These calculated values have been blurred a little, so none is exact.

What does approximate HSE06 + SOC give for the conduction band step from Hg₀.₁₈₇₅Zn₀.₈₁₂₅Te to ZnTe of the interface of HgₓZn₁₋ₓTe (x = 0.1875) with ZnTe (substrate: ZnTe(001))? about 0.67 eV.
Using approximate HSE06 + SOC, we find that the conduction band step from GaSb to InAs₀.₉₃₇₅Sb₀.₀₆₂₅ for the interface of GaSb with InAs₁₋ₓSbₓ (x = 0.0625) (substrate: GaSb(001)) is -0.89 eV.
The conduction band step from In₀.₄₃₇₅Ga₀.₅₆₂₅As to GaAs for In0.4375Ga0.5625As/GaAs on GaAs(001), according to approximate HSE06 + SOC, is about 0.35 eV.
If approximate HSE06 + SOC is used for the interface of Al₀.₈₁₂₅Ga₀.₁₈₇₅As₀.₅Sb₀.₅ with InₓAl₁₋ₓAs (x = 0.6875) (substrate: InP(001)), the resulting conduction band step from Al₀.₈₁₂₅Ga₀.₁₈₇₅As₀.₅Sb₀.₅ to In₀.₆₈₇₅Al₀.₃₁₂₅As is about -0.5 eV.
Density functional theory with approximate HSE06 + SOC puts the conduction band step from MgS₀.₈₇₅Se₀.₁₂₅ to In₀.₀₆₂₅Al₀.₆₂₅Ga₀.₃₁₂₅As₀.₉₃₇₅Sb₀.₀₆₂₅ for the interface of MgS₁₋ₓSeₓ (x = 0.125) with In₀.₀₆₂₅Al₀.₆₂₅Ga₀.₃₁₂₅As₀.₉₃₇₅Sb₀.₀₆₂₅ (substrate: Ge(110)) (remark: this method failed a lab check: barrier for electrons) at about 0.05 eV.
Q: What is the approximate HSE06 + SOC conduction band step from Hg₀.₅₆₂₅Cd₀.₄₃₇₅Se to ZnSe₀.₀₆₂₅Te₀.₉₃₇₅ for Hg0.5625Cd0.4375Se/ZnSe0.0625Te0.9375 on GaSb(110)? A: 1.82 eV.
The approximate dielectric-dependent hybrid + SOC number for the conduction band step from KTa₀.₂₅Nb₀.₇₅O₃ to PbSnO₃ of the interface of KTaₓNb₁₋ₓO₃ (x = 0.25) with PbSnO₃ (substrate: PbSnO₃(001)) (remark: this method failed a lab check: barrier for electrons) is 0.13 eV.
